Approximate values: calculated results with some random noise added.

Based on approximate r2SCAN, the segregation energy at the deepest site for the O impurity in HCP Co at T = 450 K is estimated at -0.51 eV.
Checked the approximate r2SCAN lowest energy found relative to the nearest pair (charge 0, 4.5 Å apart) for the Si–Cd complex (Si_Ga–Cd_Ga) in wurtzite GaN (P6_3mc, hexagonal) and got about 0.27 eV.
In approximate r2SCAN, the energy relative to the main interface site (in place of Ge, in the second atomic layer of Si0.25Ge0.75) associated with the Ge/Si0.25Ge0.75(001) heterojunction with an interfacial Ge or Si atom replaced by S (1.59×10¹⁴ per cm²) (remark: the alloy is an ordered stand-in) is about 0.0 eV.
The electron barrier for amorphous In0.5Y0.5O1.29N0.14 on GaN (remark: a learned potential made the glass; this method failed a lab check: barrier for electrons), according to approximate r2SCAN with hybrid band edges, is about -0.33 eV.
Going by approximate r2SCAN+rVV10, the unrelaxed work of separation for single-layer GaTe supported on Ta(110) (remark: the sheet didn't stay whole) should be about 1.77 J/m².
According to approximate HSE06 with spin–orbit coupling, the electron barrier from the first layer into the second for AlP/In0.8125Al0.1875P on GaAs(001) equals 0.42 eV.
Note that the approximate r2SCAN migration barrier (within the (0 0 1) plane) for diffusion of interstitial Li in rhombohedral YOF (R-3m, rhombohedral, singly positive) (remark: The lowest form's or the saddle's largest moves, in the smaller cell and then in HSE06, add up to over 0.8 Å, so HSE06's value is less sure) is 1.83 eV.
This section concerns the Ca–C complex (Ca_Ga–C_O) in beta-Ga2O3, whose binding energy (positive if they attract) (Fermi level at the conduction band's bottom) in approximate HSE06 is -0.9 eV.
The approximate HSE06 with spin–orbit coupling data give the hole barrier from the first layer into the second for the interface of ZnMgTe (43.75% Zn) with CdSTe (68.75% Te), coherently strained to (001)-oriented CdS0.3125Te0.6875 as about -0.38 eV.
We report the approximate dielectric-dependent hybrid with spin–orbit coupling electron barrier from the first layer into the second for the interface of PbZr0.25Hf0.75O3 with Sr0.5Pb0.5SnO3, coherently strained to (001)-oriented Sr0.5Pb0.5SnO3 (remark: this method failed a lab check: barrier for electrons) as -0.42 eV.
This section concerns single-layer ZrNCl supported on Au(111), whose unrelaxed work of separation in approximate r2SCAN+rVV10 is 0.10 J/m².
